This document contains no calculations or measurements, only machine-learned estimates of what each named method would give. Some random noise has been added.

ML-predicted DFT-HSE06 puts the binding energy of the complex (neutral defects, isolated defects minus complex) for a Sc substitutional on Ge neighboring a Zr substitutional on Si (ScGe–ZrSi) in zinc-blende GeSi (F-43m, no. 216, ordered alloy structure) at 1.79 eV.
For reference, the ML-predicted DFT-HSE06 pair binding energy for neutral defects (energy released on pairing) for a substitutional vanadium dopant next to a substitutional calcium dopant in Ge is about 2.8 eV.
ML-predicted DFT-HSE06 | the Mo–Cd complex (MoSi–CdSi) in silicon-I | pair binding energy (neutral defects, positive = bound) | about -0.1 eV
Entry for the B$_{\mathrm{i}}$-Al$_{\mathrm{Si}}$ complex in diamond cubic elemental silicon: ML-predicted DFT-HSE06 binding energy (neutral defects, energy cost of separating the pair) = 2.2 eV.
For a single Se2Mg2V defect in diamond-cubic germanium (#227), the ML-predicted DFT-HSE06 full dissociation energy (cost of separating the cluster into a vacancy and individual dopants, all neutral) is 6.8 eV.
Method: ML-predicted DFT-HSE06; property: interstitial detachment energy (cost of moving the added interstitial far from the cluster, all species neutral); structure: one Cu atom in an interstitial position trapped by a cluster of two S substituted next to a vacancy in diamond-cubic Ge (Fd-3m); value: 2.6 eV.
For In on Si's site next to N on Ge's site in zinc-blende SiGe (F-43m, an ordered alloy), we find the ML-predicted DFT-HSE06 complex binding energy (neutral pair from neutral constituents, energy cost of separating the pair) to be 2.2 eV.
Entry for Cu at an interstitial site added to a single P4V defect in elemental silicon-I: ML-predicted DFT-HSE06 attachment energy (one extra neutral interstitial joining a neutral cluster, positive if bound) = 3.4 eV.
The short answer is that the ML-predicted DFT-HSE06 complex binding energy for neutral pair from neutral constituents (energy released on pairing) for the iron-hafnium pair (Fe_Si–Hf_i) in diamond cubic Si is 2.1 eV.
With the ML-predicted DFT-HSE06 functional, the binding energy (positive if they attract) (between neutral defects) for the Sc(Si)–Ru(Si) pair in Si works out to 1.9 eV.
The short answer is that the ML-predicted DFT-HSE06 binding energy of the complex (neutral pair from neutral constituents, positive if bound) for a defect pair of the vanadium interstitial and the copper interstitial in zinc-blende SiGe (F-43m, ordered alloy) is about 0.8 eV.
For the pairing energy (energy released on pairing) for neutral defects of the Ag-B pair (Ag_Ge–B_Ge) in zinc blende SiGe (an ordered alloy), ML-predicted DFT-HSE06 yields 0.33 eV.
At the ML-predicted DFT-HSE06 level, the association energy for neutral pair from neutral constituents (positive means attraction) for Be on Ge's site next to P on Ge's site in zinc-blende SiGe (F-43m, an ordered alloy) is 1.2 eV.
